Rough figures, taken from calculations and perturbed at random.

For the trap level E_t − E_v (+1/0) for the Ca_{Ga}-Cl_{O} associate in beta-Ga₂O₃ (C2/m), the approximate r2SCAN value is about 0.0 eV.
According to approximate HSE06, the metastable trap depth E_c − E_t (+3/+2) for the Ge_{Y}-V_{O} associate in C-type Y₂O₃ equals 2.3 eV.
Turning to InSe(0001) [R3m] with a Sr₂SnS₄(010) [Ama2] overlayer, the approximate r²SCAN+rVV10 ideal work of separation amounts to 0.29 J m-2.
For the O_{N}-Hᵢ associate in sinoite (Si₂N₂O) (remark: O_N–H_i(+2) is lower with its parts further apart), approximate HSE06 gives the metastable trap depth E_c − E_t (+2/+1) as 2.93 eV.
The approximate PBE0 functional places the trap level E_t − E_v (0/-1) for V_{Sn} in tetragonal rutile SnO₂ (remark: v_Sn(0) can rearrange into a lower defect; the host may rearrange around v_Sn(0); the host may rearrange around v_Sn(-1); v_Sn can rearrange into a lower defect) at about 2.52 eV.
